Predictions of a model fitted to DFT for real and hypothetical materials (not simulated directly).

ML-r2SCAN predicts that the (100) surface of YPdB2 [Pnma] has a surface formation energy of 2.0 J m⁻².

ML-r2SCAN predicts that the (110) surface of tetragonal AgRu<sub>2</sub>Te<sub>4</sub> [I4mm, tetragonal] has a surface formation energy of 0.6 J m⁻².

ML-r2SCAN gives the (010) surface of Cu2P2O7 [P-1] a surface formation energy of 0.5 J m⁻².

ML-r2SCAN gives the (10-10) surface of hexagonal Ca<sub>5</sub>Ni<sub>15</sub>Te<sub>4</sub> [P6<sub>3</sub>/mmc, hexagonal] a surface formation energy of 0.9 J m⁻².

ML-r2SCAN predicts that the (110) surface of cubic dicesium cerium hexachloride [Fm-3m, cubic] has a surface formation energy of 0.1 J m⁻².

ML-r2SCAN predicts that the (01-1) surface of C21H25NO6 [P1] has a surface formation energy of 0.1 J m⁻².

ML-r2SCAN+rVV10 predicts that the (130) surface of orthorhombic La<sub>3</sub>ScSe<sub>6</sub> [Cmc2<sub>1</sub>, orthorhombic] has a surface formation energy of 0.6 J m⁻².

ML-r2SCAN gives the (10-11) surface of rhombohedral LaIrAl<sub>4</sub>As<sub>2</sub> [R-3m, rhombohedral] a surface formation energy of 1.0 J m⁻².